PtGeGaAu (P4mm, tetragonal) | ML-r2SCAN meta-GGA | reflectance (450 nm): 59.8 %